Formula	Symmetry	Case	Functional	Result
SrCaLaSbO₆	P1̄	-	ML-r2SCAN shifted to the HSE06 gap	589 nm birefringence 0.026
La₄Ga₃Sn	Pmm2	-	ML-DFT (r2SCAN)	stiffness coefficient c12 42 GPa
Sr₃In₆Si₆S₂₀	R3̄m	-	ML-r2SCAN+rVV10	predicted dE_g^dir/d ln V 1.26 eV
Sr₂La₁₈Si₈Ag₄Au	P4/nmm	-	ML-DFT (r2SCAN)	predicted electronic band gap Eg with SOC included 0.00 eV
Ba₈Sb₄H₂S	I4/mmm	(101) surface plane, from the bulk band edges	ML-r2SCAN+rVV10	EA 1.81 eV
C7K7CoYO6	C2/c	-	ML-r2SCAN+rVV10 shifted to the HSE06 gap	refractive index at 589 nm 1.83
Pb₂NiRuO₆	R3̄m	-	ML-r2SCAN+U	vl 4.87 km s⁻¹
HfCrSb	I4/mmm	-	ML-DFT (r2SCAN)	stiffness coefficient c66 83.0 GPa